Surrogate-model predictions

- ferroelectric orthorhombic hafnium dioxide, La–O complex (La_Hf–O_i): ML-estimated hybrid DFT (HSE06) binding energy (positive if they attract) (Fermi level at mid-gap) 0.37 eV